ML estimates for materials that may not exist

SrCaYBiO6 (P-1) / ML-DFT (r2SCAN) / estimated energy band gap: 2.82 eV
hexagonal TaSi2(10-10)/orthorhombic Ca2Ge(001) Schottky contact / ML-r²SCAN+rVV10 with HSE06 band edges (remark: this method failed a lab check) / electron barrier height: 0.59 eV